Rough figures, taken from calculations and perturbed at random

Within approximate HSE06, a complex of a Ga atom occupying a Si site and interstitial F in silicon is found to have an association energy for Ga_Si(-1) + F_i(+1) → Ga_Si–F_i(0) of 0.83 eV.

Ca substituting for Ga paired with an extra, interstitial F atom in wurtzite GaN was studied in approximate HSE06 (remark: Ca_Ga–F_i can rearrange into a lower defect; F_i can rearrange into a lower defect), where its binding energy (positive if they attract) (Ca_Ga(-1) + F_i(0) → Ca_Ga–F_i(-1)) equals 1.01 eV.